MgGa<sub>2</sub>Te<sub>2</sub>S<sub>2</sub> [R-3m], evaluated at temperature T = 300 K; ML-r2SCAN+rVV10; frequency ω at which the normalized cumulative κ<sub>L</sub> reaches 90%: 90 1/cm
Ca<sub>3</sub>FeP<sub>3</sub> [P6<sub>3</sub>/m], evaluated at temperature T = 300 K; ML-r2SCAN; frequency ω at which the normalized cumulative κ<sub>L</sub> reaches 90%: 149 1/cm
SnW<sub>2</sub>O<sub>8</sub> [C2/c], evaluated at temperature T = 300 K; ML-r2SCAN; frequency ω at which the normalized cumulative κ<sub>L</sub> reaches 90%: 169 1/cm
Sr<sub>5</sub>(O<sub>2</sub>)(AsO<sub>4</sub>)<sub>3</sub> [P6<sub>3</sub>/m], evaluated at temperature T = 300 K; ML-r2SCAN; frequency ω at which the normalized cumulative κ<sub>L</sub> reaches 90%: 160 1/cm
Sr<sub>2</sub>FeAsO<sub>6</sub> [P2<sub>1</sub>/c], evaluated at temperature T = 300 K; ML-r2SCAN+U; frequency ω at which the normalized cumulative κ<sub>L</sub> reaches 90%: 323 1/cm
LaTm<sub>6</sub>TiS<sub>12</sub> [I-4c2], evaluated at temperature T = 300 K; ML-r2SCAN; frequency ω at which the normalized cumulative κ<sub>L</sub> reaches 90%: 96 1/cm
VOCl [Pmmn], at 300 K; ML-r2SCAN+U+rVV10; frequency ω at which the normalized cumulative κ<sub>L</sub> reaches 90%: 308 1/cm
CaPt<sub>2</sub>S<sub>6</sub> [P-31m], evaluated at temperature T = 300 K; ML-r2SCAN; frequency ω at which the normalized cumulative κ<sub>L</sub> reaches 90%: 123 1/cm